Approximate values: calculated results with some random noise added.

Approximate r2SCAN | carbon occupying Ge or Si lattice sites at the interface of germanium on (110)-oriented silicon (sheet concentration of 1.59×10¹⁴ atoms/cm²) | energy difference ΔE for Ge-site substitution in bulk-like Ge, measured from the main interface site | 0.37 eV
With exchange and correlation described by approximate PBE0, the (3-/1-) CTL above the VBM for a complex of Ge replacing Zr and Y replacing Zr in m-zirconia is about 4.8 eV.
For reference, the approximate HSE06 association energy (energy cost of separating the pair) for n-type limit, EF = Ec for Hf on Al's site next to a vacancy of La in rhombohedral LaAlO3 (R-3c) is 0.76 eV.
Q: What is the approximate r2SCAN substitutional impurity energy on the gallium site in the second atomic plane of In0.5Ga0.5As, referenced to the principal interface site for Mn in place of Ga or In at the interface of In0.5Ga0.5As on InP(001) (1.43×10¹⁴ per cm²)? A: about 0.02 eV.
For HgI2 on GaSe, the approximate r²SCAN+rVV10 with HSE06 band edges conduction-band offset (HgI2 minus GaSe) is -1.13 eV.
Applied to S on O's site next to a vacancy of Ga in β-Ga2O3 (C2/m) (remark: S_O–v_Ga can rearrange into a lower defect; v_Ga can rearrange into a lower defect), approximate HSE06 gives the association energy (energy cost of separating the pair) for n-type limit, EF = Ec as about 0.3 eV.
Our approximate r2SCAN estimate of the metastable (3+/4+) CTL above the VBM for a complex of N replacing O and Na replacing Zn in wurtzite zinc oxide (remark: N_O–Na_Zn(+4) may not be converged) is about -0.4 eV.
The short answer is that the approximate r2SCAN metastable (2-/1-) CTL above the VBM for interstitial H next to interstitial H in Si2N2O (Cmc21) (remark: the host may rearrange around H_i–H_i(-2)) is about 3.4 eV.
For the (1-/0) CTL above the VBM of Cd on Ga's site next to Sc on Ga's site in wurtzite GaN (P63mc), approximate HSE06 yields about -0.2 eV.
Property: (0/1+) CTL above the VBM; system: a complex of Ca replacing Al and Sc replacing Al in wurtzite aluminum nitride; approximate r2SCAN value: about -0.1 eV.
Using approximate r2SCAN, we find that the metastable (1+/2+) CTL above the VBM for a complex of C replacing N and C replacing N in wurtzite aluminum nitride is about 0.3 eV.
The approximate HSE06 association energy (energy cost of separating the pair) for neutral pair from neutral constituents for La on Sr's site next to Mg on Ti's site in tetragonal SrTiO3 (I4/mcm) (remark: sensitive to the host's soft mode; the perfect host can distort, which the reference lacks; the host may rearrange around Mg_Ti(0)) is 2.55 eV.
Within approximate r2SCAN, the formation energy of a vacancy for the In–vacancy pair moving on the Au sublattice in fcc gold (#225) comes to about 0.5 eV.
Within approximate HSE06, the association energy (energy cost of separating the pair) for (Al_{C}–Al_{C})^{1-} formed from Al_{C}^{1-} + Al_{C}^{0} for a complex of Al on a lattice site and Al on a lattice site in cubic diamond (carbon) comes to about -0.1 eV.
Within the approximate HSE06 approximation, the metastable (1-/0) CTL below the CBM for Al on Zn's site next to interstitial O in InGaZnO4 (P2/m, an ordered alloy) takes the value 1.16 eV.
In the approximate HSE06 description of a complex of B replacing Si and an interstitial F atom in alpha-quartz silica (remark: B_Si–F_i(-2) is lower with its parts further apart; B_Si–F_i can rearrange into a lower defect; F_i can rearrange into a lower defect), the association energy (energy cost of separating the pair) for n-type limit, EF = Ec is about -1.6 eV.
